Machine-learning estimates, not calculations

Compound  Space group  System  Functional  Result
α-Al2O3  -  nearest-neighbor pair of Zn on the Al site and P at an Al site  surrogate HSE06  binding energy for P_Al(0) + Zn_Al(-1) → P_Al–Zn_Al(-1) 0.21 eV
monoclinic HfO2  -  P-on-Hf substitution in the first coordination shell of an interstitial Co atom  estimated HSE06  complex binding energy for total charge -4 1.55 eV
c-In2O3  -  nearest-neighbour pair of S on the O sublattice and the Ca_In substitutional defect  surrogate HSE06  binding energy with the Fermi level at the host's own trapped hole's level 2.34 eV
4H-SiC  P63mc  nearest-neighbour pair of substitutional Sb on the Si site and Ag at a site normally held by C  surrogate HSE06  binding energy, neutral complex from neutral partners 2.7 eV